Estimates, from a fitted model

Columns: ML-estimated longitudinal wave velocity [km s⁻¹]; ML-estimated highest Raman-active frequency [cm⁻¹]; ML-estimated θ_D [kelvin]; ML-estimated bulk modulus [GPa]
KRb2I3, 2.33 99.4 112 11.4
C0.8N0.2O2, 3.74 2424 265 13.6
PtSiO3, 4.54 966 351 73
Ga3ClO4, 5.9 794 425 100
Ba0.42Ni4Sb11.34Sn0.66, 4.23 222 261 83
BaBe2Sb2, 4.24 463 279 50.1
K8Zn12.32Cu5.68Sb28, 3.38 211 197 36.3
Zr0.32Pd0.8Ir0.98Sb0.9, 4.38 245 217 167